Estimated by a model fitted to DFT

ML-predicted r2SCAN+rVV10 predicts that the HfIr3 (100)/LiOH (001) interface (remark: this method failed a lab check: work of separation) has a separation work of 0.83 J m⁻². ML-predicted r2SCAN+rVV10 gives the Cr5B3 (001)/Cr3C2 (001) interface a separation work of 6.4 J m⁻². ML-predicted r2SCAN+rVV10 gives the LuRh2 (100)/BaO2 (001) interface (remark: this method failed a lab check: work of separation) a separation work of 3.14 J m⁻². ML-predicted r2SCAN+rVV10 predicts that Pm-3m HfRu(100) on Fm-3m CoSi2(111) has a separation work of 4.7 J m⁻². ML-predicted r2SCAN+rVV10 gives the CuS (0001)/MgO2H2 (0001) interface (remark: this method failed a lab check: work of separation) a separation work of 0.38 J m⁻². ML-predicted r2SCAN+rVV10 predicts that the ZnSnP2 (110)/BaSnO3 (110) interface has a separation work of 1.48 J m⁻². ML-predicted r2SCAN+rVV10 gives the Pt (110)/Cu3Al (100) interface a separation work of 4.23 J m⁻². ML-predicted r2SCAN+rVV10 gives P63/mmc Zr2InN(0001) on Im-3m Nb(110) a separation work of 4.02 J m⁻². ML-predicted r2SCAN+rVV10 gives the CuAl2 (101)/Ca4Bi2O (001) interface (remark: this method failed a lab check: work of separation) a separation work of 0.97 J m⁻². ML-predicted r2SCAN+rVV10 predicts that the BeO (10-10)/BaO2 (110) interface has a separation work of 0.84 J m⁻². ML-predicted r2SCAN+rVV10 gives the Ge (100)/tetragonal HfO2 (001) interface a separation work of 1.02 J m⁻². ML-predicted r2SCAN+rVV10 gives P63/mcm Y5Ge3(0001) on R-3m KLaTe2(01-12) (remark: this method failed a lab check: work of separation) a separation work of 1.09 J m⁻². ML-predicted r2SCAN+rVV10 gives the Cr3Si (110)/Pb (111) interface a separation work of 2.82 J m⁻². ML-predicted r2SCAN+rVV10 gives the ThGe (100)/MoSi2 (001) interface a separation work of 2.21 J m⁻². ML-predicted r2SCAN+rVV10 gives P6/mmm ZrB2(10-11) on R-3m MgCN2(01-12) (remark: this method failed a lab check: work of separation) a separation work of 0.82 J m⁻². ML-predicted r2SCAN+rVV10 gives the LaMg3 (110)/BaCO3 (101) interface (remark: this method failed a lab check: work of separation) a separation work of 0.73 J m⁻². ML-predicted r2SCAN+rVV10 predicts that the WB (112)/SrPd2 (100) interface has a separation work of 2.73 J m⁻². ML-predicted r2SCAN+rVV10 gives the NiAl (111)/ThN (100) interface a separation work of 2.98 J m⁻². ML-predicted r2SCAN+rVV10 predicts that the NbAs (101)/CrGeTe3 (0001) interface (remark: this method failed a lab check: work of separation) has a separation work of 0.74 J m⁻². ML-predicted r2SCAN+rVV10 gives Pmn21 WTe2(001) on Fm-3m Pd(110) a separation work of 1.62 J m⁻². ML-predicted r2SCAN+rVV10 gives the TaSe3 (10-2)/Ni3Si (110) interface a separation work of 2.09 J m⁻². ML-predicted r2SCAN+rVV10 gives the K (110)/Sc3InN (100) interface a separation work of 0.8 J m⁻². ML-predicted r2SCAN+rVV10 gives the Au (110)/Zr5Si3 (10-10) interface a separation work of 3.87 J m⁻². ML-predicted r2SCAN+rVV10 predicts that the InAs (111)A/ThCl4 (100) interface has a separation work of 0.37 J m⁻².